Interstitial hydrogen (H$_{\mathrm{i}}$) in monoclinic Lu(SeO$_3$)F in P2$_1$/m, No. 11 was studied in ML-r²SCAN with HSE06 band edges (remark: further charges may be stable), where its ε(0/-1) − E$_v$ equals 3.3 eV.
Within ML-DD-RSH-CAM, an oxygen interstitial (O$_{\mathrm{i}}$) in trigonal YGa$_3$O$_6$ in P$\bar{3}$m1, No. 164 (remark: further charges may be stable) is found to have an ε(0/-1) − E$_v$ of 3.8 eV.
Within ML-r²SCAN with HSE06 band edges, Ag on La's site in La2O2Te in I4/mmm (remark: further charges may be stable) is found to have an ε(0/-1) − E$_v$ of 0.0 eV.
Within ML-HSE06 hybrid DFT, N on O's site in SI2O6 in C2/c (remark: further charges may be stable) is found to have an ε(0/-1) − E$_v$ of 1.3 eV.
N vacancy in CaGa3Si2CN5 in R-3m was studied in ML-DD-RSH-CAM (remark: further charges may be stable), where its ε(0/-1) − E$_v$ equals 3.4 eV.
A tellurium vacancy (VTe) in triclinic K$_3$In$_2$Te$_4$ in P$\bar{1}$, No. 2 was studied in ML-HSE06 hybrid DFT (remark: further charges may be stable), where its ε(0/-1) − E$_v$ equals 1.7 eV.
Within ML-HSE06 hybrid DFT, W on Ta's site in Na2Ta4O11 in R-3c (remark: further charges may be stable) is found to have an ε(0/-1) − E$_v$ of 4.2 eV.
N on O's site in BaIn2O4 in P21/c was studied in ML-r²SCAN with HSE06 band edges (remark: further charges may be stable), where its ε(0/-1) − E$_v$ equals 1.6 eV.
Zr on Sm's site in SmLuO2(O2) in Cm was studied in ML-HSE06 hybrid DFT (remark: further charges may be stable; 4f levels left out), where its ε(0/-1) − E$_v$ equals 4.5 eV.
Ni on Al's site in CaAlSiO4F in C2/c was studied in ML-r²SCAN with HSE06 band edges (remark: further charges may be stable), where its ε(0/-1) − E$_v$ equals 2.2 eV.
Within ML-DD-RSH-CAM, a nitrogen vacancy (VN) in monoclinic ScGa$_7$N$_8$ in Cm, No. 8 (remark: further charges may be stable) is found to have an ε(0/-1) − E$_v$ of 3.6 eV.
Within ML-DD-RSH-CAM, N on Te's site in Fr2Te5 in C2/m (remark: further charges may be stable) is found to have an ε(0/-1) − E$_v$ of 0.7 eV.
Within ML-r²SCAN+rVV10 with HSE06 band edges, a chlorine interstitial (Cl$_{\mathrm{i}}$) in cubic K$_2$NaYCl$_6$ in Fm$\bar{3}$m, No. 225 (remark: further charges may be stable) is found to have an ε(0/-1) − E$_v$ of 1.9 eV.
A beryllium antisite on the silicon site (BeSi) in tetragonal Na$_2$BeSiS$_4$ in I$\bar{4}$2m, No. 121 was studied in ML-HSE06 hybrid DFT (remark: further charges may be stable), where its ε(0/-1) − E$_v$ equals 1.0 eV.
Silicon at the lithium position (SiLi) in rhombohedral Mg$_3$Li$_2$Cl$_8$ in R$\bar{3}$m, No. 166 was studied in ML-r²SCAN with HSE06 band edges (remark: further charges may be stable), where its ε(0/-1) − E$_v$ equals 5.2 eV.
Fe on Zr's site in Ba2MnZrTe5 in Cmc21 was studied in ML-HSE06 hybrid DFT (remark: further charges may be stable), where its ε(0/-1) − E$_v$ equals 0.2 eV.
The Bi_Se defect in AlBi₃Se₆ in P2₁/m, monoclinic was studied in ML-r²SCAN+rVV10 with HSE06 band edges (remark: further charges may be stable), where its ε(0/-1) − E$_v$ equals 0.4 eV.
Molybdenum at the arsenic position (MoAs) in α-aluminum orthoarsenate was studied in ML-DD-RSH-CAM (remark: further charges may be stable), where its ε(0/-1) − E$_v$ equals 8.0 eV.
Within ML-r²SCAN with HSE06 band edges, indium at the tin position (InSn) in tetragonal zinc tin diphosphide (ZnSnP$_2$) in I$\bar{4}$2d, No. 122 (remark: further charges may be stable) is found to have an ε(0/-1) − E$_v$ of 0.0 eV.
Nickel at the magnesium position (NiMg) in tetragonal MgCd$_2$ZnSe$_4$ in I$\bar{4}$, No. 82 was studied in ML-HSE06 hybrid DFT (remark: further charges may be stable), where its ε(0/-1) − E$_v$ equals 2.0 eV.
Iodine at the oxygen position (IO) in monoclinic diselenium pentoxide (Se$_2$O$_5$) in P2$_1$, No. 4 was studied in ML-HSE06 hybrid DFT (remark: further charges may be stable), where its ε(0/-1) − E$_v$ equals 2.7 eV.
Within ML-r²SCAN with HSE06 band edges, Fe on N's site in Fe2AlN3 in P3m1 (remark: further charges may be stable) is found to have an ε(0/-1) − E$_v$ of 1.9 eV.
Within ML-r²SCAN with HSE06 band edges, germanium at the arsenic position (GeAs) in tetragonal Ta$_4$Co$_5$As$_5$ in I$\bar{4}$, No. 82 (remark: further charges may be stable) is found to have an ε(0/-1) − E$_v$ of 1.0 eV.
Within ML-HSE06 hybrid DFT, magnesium at the lanthanum position (MgLa) in cubic lanthanum monoantimonide (LaSb) in F$\bar{4}$3m, No. 216 (remark: further charges may be stable) is found to have an ε(0/-1) − E$_v$ of 0.2 eV.